| compound | method | density [g/cm³] |
|---|---|---|
| melt-quenched amorphous Si0.92Sc0.08OxNy (N/(N+O) = 0.39) | an ML model of a learned potential | 2.70 |
| amorphous Al64Si30Ta6 oxynitride with 30% N | an ML model of a learned potential | 3.32 |